All values below are estimates from a machine-learned model of what the named method would give, not calculations or measurements. Some random noise has been added.

For reference, the estimated r²SCAN+rVV10 relaxed adhesion energy (work per area to split the interface, minimized over which surface keeps the impurity) for the Os(0001)-on-wurtzite-type ZnO(101̄0) interface carrying 8.0 atoms of hydrogen per square nanometre (remark: this method failed a lab check: a work of adhesion's change between two substrates) is 1.6 J/m2.
Estimated DFT-HSE06 predicts the interstitial trapping energy for the S_i defect held at a vacant site bordered by three Mg in substitutional positions in germanium (Ge) (remark: all defects neutral) to be about 4.8 eV.
The binding energy (positive if they attract) (between neutral defects) for interstitial Cu next to interstitial Sc in diamond cubic Si (Fd-3m), according to estimated DFT-HSE06, is 0.5 eV.
Applied to a-Zr₀.₇La₀.₃O₁.₈₅ on Si(001) with the zinc-on-Si substitution at the interface (remark: an idealized interface; a learned potential made the glass), estimated DFT-r2SCAN gives the segregation energy per atom (most stable interface position minus a position inside the semiconductor) as -0.5 eV.
For a vacancy of O next to P on Hf's site in HfZrO4 (Pc, an ordered alloy), the complex binding energy for neutral defects (positive means attraction) at the estimated DFT-HSE06 level of theory is about 0.91 eV.
Evaluating the binding energy E_b (positive means attraction) for neutral pair from neutral constituents for a defect pair of a substitutional Hf dopant and a substitutional Al dopant (Hf_Si–Al_Si) in Si with estimated DFT-HSE06 gives about 0.1 eV.
Within estimated DFT-r2SCAN, the impurity-modified work of separation for the Rh(001)/orthorhombic perovskite-type CaTiO₃(100) interface with hydrogen at 12.3 atoms per nm² (remark: not checked against measurements) comes to 0.4 J/m2.
The estimated DFT-r2SCAN relaxed work of adhesion for rhenium diboride-type ReB₂(101̄0) covered first with carbon at a dose of 6.2e14 cm^-2 and then with Al(001) (remark: not checked against measurements) is 2.9 J/m2.
Using estimated DFT-HSE06, we find that the Eb for neutral pair from neutral constituents (energy released on pairing) for the (Pt_i + Mg_Si) complex in zincblende SiGe (an ordered alloy) is about 1.59 eV.
For the defect in germanium made by adding an interstitial manganese atom to a monovacancy with four As substituted in its first shell, the trap binding energy (last interstitial only, all species neutral, positive if trapped) at the estimated DFT-HSE06 level of theory is 2.72 eV.
Based on estimated r²SCAN+rVV10, the relaxed work of separation for Ag(111) bonded to orthorhombic perovskite-type LaScO₃(001) with phosphorus impurities at 4.3e14 cm⁻² in between (remark: this method failed a lab check: a work of adhesion's change between two substrates) is estimated at about 1.3 J/m2.
This section concerns the Pt(111)/HfO₂(101) (tetragonal zirconia type) interface after the addition of oxygen at a coverage of 3/4 ML (remark: not checked against measurements), whose film-substrate work of separation (including relaxation, with the impurity remaining on the surface where it is more stable) in estimated DFT-r2SCAN is 0.1 J/m2.
